formula	space group	method	result
Cs3K2PuO6	C2/m	ML-r²SCAN	m_h* 4.5 m_e
AgTl10Na5Cl18	R3	ML-r2SCAN+rVV10	m_h* 3.4 m_e
Cr2Te3O9	P63/m	ML-r²SCAN	m_h* 10.4 m_e
GaGe2Si4As	Pmm2	ML-r2SCAN+rVV10	m_h* 0.287 m_e
IrBaClF11	P-1	ML-r²SCAN	m_h* 26.4 m_e
RhBaLiH6	F-43m	ML-r²SCAN	m_h* 13.0 m_e
CdBaNa2Sb2	Pmc21	ML-r2SCAN+rVV10	m_h* 0.41 m_e
K8Na3Cr3MoF24	Fm-3m	ML-r2SCAN+U	m_h* 24.5 m_e
NBr7F4	C2	ML-r2SCAN+rVV10	m_h* 3.02 m_e
Be2B6O11	P-1	ML-r²SCAN	m_h* 3.4 m_e
Mg9Lu3Y21O46	P-1	ML-r²SCAN	m_h* 8.2 m_e
Np2O2Se	P-3m1	ML-r²SCAN	m_h* 5.3 m_e
barium tetraborate	C2/c	an ML model of a calculation of effective masses (r2SCAN on HSE06's structure, without spin-orbit coupling)	direction-averaged hole mass 2.62 m_e
Co2As2O7	P-1	ML-r2SCAN+U	m_h* 16.9 m_e
Mn8Ge3PbF24	C2	ML-r2SCAN+U	m_h* 15.4 m_e
Rb6AsPO8	Imm2	ML-r²SCAN	m_h* 8.9 m_e